cubic ZnAl2O4(110) on an orthorhombic SrZnO2(001) substrate; ML-r2SCAN+rVV10 (remark: this method failed a lab check); work per unit area to separate the interface into two free surfaces: 2.44 J/m^2
tetragonal TiAl(101) on a tetragonal CuAl2(110) substrate, lattice match 4; ML-r2SCAN+rVV10 (remark: this method failed a lab check); work per unit area to separate the interface into two free surfaces: 3.03 J/m^2
I4mm Pb2ZrTiO6(110) [perovskite (100)] on Fm-3m Co2MnSi(110); ML-r2SCAN+rVV10 (remark: this method failed a lab check); work per unit area to separate the interface into two free surfaces: 1.63 J/m^2
body-centered cubic Na(110) on a tetragonal MoB(001) substrate; ML-r2SCAN+rVV10 (remark: this method failed a lab check); work per unit area to separate the interface into two free surfaces: 1.27 J/m^2
zinc-blende BN(100) on a cubic ScAl3(111) substrate, lattice match 4; ML-r2SCAN+rVV10 (remark: this method failed a lab check); work per unit area to separate the interface into two free surfaces: 3.24 J/m^2
hexagonal NbN(10-10) on a rhombohedral B6As(10-11) substrate; ML-r2SCAN+rVV10 (remark: this method failed a lab check); work per unit area to separate the interface into two free surfaces: 1.93 J/m^2
pyrite CuS2(100) on a zinc-blende BN(110) substrate; ML-r2SCAN+rVV10 (remark: this method failed a lab check); work per unit area to separate the interface into two free surfaces: 0.45 J/m^2
P42/mnm TaO2(110) on I4/mcm CuAl2(110); ML-r2SCAN+rVV10 (remark: this method failed a lab check); work per unit area to separate the interface into two free surfaces: 1.50 J/m^2
cubic ScPt(110) on a hexagonal Hf5Si3(10-10) substrate; ML-r2SCAN+rVV10 (remark: this method failed a lab check); work per unit area to separate the interface into two free surfaces: 3.37 J/m^2
A15 W(110) on an orthorhombic Si2N2O(110) substrate, lattice match 2; ML-r2SCAN+rVV10 (remark: this method failed a lab check); work per unit area to separate the interface into two free surfaces: 3.00 J/m^2
cubic GaP(110) on a tetragonal La2O2Te(103) substrate; ML-r2SCAN+rVV10 (remark: this method failed a lab check); work per unit area to separate the interface into two free surfaces: 0.63 J/m^2
cubic PbSe(111) on a cubic CaO(100) substrate; ML-r2SCAN+rVV10 (remark: this method failed a lab check); work per unit area to separate the interface into two free surfaces: 0.43 J/m^2
orthorhombic SrHfO3(010) on a tetragonal Ga2Te5(101) substrate; ML-r2SCAN+rVV10 (remark: this method failed a lab check); work per unit area to separate the interface into two free surfaces: 0.82 J/m^2
R-3c Zr3O(0001) on P63/mmc Cr2AlC(0001); ML-r2SCAN+rVV10 (remark: this method failed a lab check); work per unit area to separate the interface into two free surfaces: 5.03 J/m^2
P63/mcm Sc5Ge3(10-11) on F-43m AlP(111)A; ML-r2SCAN+rVV10 (remark: this method failed a lab check); work per unit area to separate the interface into two free surfaces: 2.23 J/m^2
rhombohedral AlF3(01-12) on a rhombohedral Ba3As2O8(0001) substrate; ML-r2SCAN+rVV10 (remark: this method failed a lab check); work per unit area to separate the interface into two free surfaces: 0.19 J/m^2